Within ML-r2SCAN, a-Hf₀.₇₂Nb₀.₂₂Bi₀.₀₆O₂.₀₈ (remark: a learned potential made the glass) is found to have a static relative permittivity εr of 20.6.
Interstitial O in Al72O71N24S [Cm] was studied in ML-HSE06 (remark: further charges may be stable), where its (1+/0) charge transition level above the VBM equals 0.59 eV.
the Ag(Bi) alloy at 550 K was studied in ML-r2SCAN, where its grain-boundary segregation free energy ΔG_seg equals -0.33 eV.
Within ML-r2SCAN with HSE06 band edges, a Sb self-interstitial in Ag₂InSbO₆ [Ibca, #73] (remark: further charges may be stable) is found to have a (1+/0) charge transition level above the VBM of 1.45 eV.